Estimates, from a fitted model

Columns: ML-estimated fundamental band gap [eV]; ML-estimated modulus of compression [GPa]
Pnma MnLu2Se3.88S0.12 | 2.0, 62
Ge0.26Te0.2Pb0.8Se0.74 | 0.43, 38.8
Ga2Ag2SiSe6 | 2.3, 42.7
I222 BaSiAg2Se4 | 1.8, 41.0
Yb0.04Sc1.96CCl2 | 1.2, 49.9
Zn0.95Mg0.05Cr2O4 | 3.0, 206
Rb2ZnGe3Te8 | 1.1, 16.8
Al15.26Bi10.74S38 | 1.8, 34.7